According to ML-r2SCAN+rVV10, Ba$_{2}$PO$_{2}$N$_{2}$H (space group #62) has a B$_{0}$ of 82 GPa. At the ML-r²SCAN level, NbSb$_{2}$O$_{5}$Cl (space group #2) shows an estimated bandgap energy of 2.27 eV.